The numbers that follow are not calculations or measurements: all are machine-learned estimates of what the specified method would give. Some random noise has been added.

For the attachment energy (one extra neutral interstitial joining a neutral cluster, positive if bound) for germanium containing an extra S atom between lattice sites attached to the vacancy-dopant cluster ZnV, the ML-estimated HSE06 value is 4.04 eV.
The ML-estimated HSE06 prediction for the trap binding energy (last interstitial only, all species neutral, positive if trapped) of the Hf_i defect bound to a vacant site bordered by two Bi in substitutional positions in silicon is 2.29 eV.
Based on ML-estimated HSE06, the defect-defect binding energy for a complex of the Au_i defect and Ag at a site normally held by Ge at nearest-neighbour separation in germanium (remark: all defects neutral) is estimated at 1.4 eV.
Applied to a defect pair in germanium with B on a host lattice site next to a single Ba atom replacing Ge, ML-estimated HSE06 gives the binding energy (energy released when two neutral defects form a neutral pair) as 0.97 eV.
ML-estimated HSE06 total complex binding energy (summed formation energies of the neutral constituents minus that of the neutral cluster) for a vacancy with two N and two S on neighbouring lattice sites in Si (Fd-3m): 10.5 eV.
Within ML-estimated HSE06, the complex binding energy (sum of the two neutral formation energies minus that of the neutral pair) for Ni substituting for Ge paired with interstitial Cu at nearest-neighbour distance in SiGe (F-43m) comes to 1.6 eV.
Density functional theory with ML-estimated HSE06 puts the cumulative binding energy for the MgS3V complex in Si (remark: all defects neutral) at 9.6 eV.
